Pd₃Al₂S₂ (Pmmn, no. 59) by ML-r2SCAN+rVV10 -> K0 78 GPa
YCr₁₅Ni₄₀ (I4/mmm, no. 139) by ML-r²SCAN -> K0 187 GPa
Ga₃AsSe₃ (Pmm2, no. 25) by ML-r2SCAN+rVV10 -> K0 46.3 GPa
Cu₅Ge₄ (Pm, no. 6) by ML-LDA -> K0 126 GPa
B2BiErO7 (Imma) by ML-r²SCAN -> K0 169 GPa
SnV4O12 (Cc) by ML-r²SCAN -> K0 37.6 GPa
CrRh₆Ga (P4/mmm, no. 123) by ML-r²SCAN -> K0 237 GPa
Y₆N (R-3, no. 148) by ML-PBEsol -> K0 51.2 GPa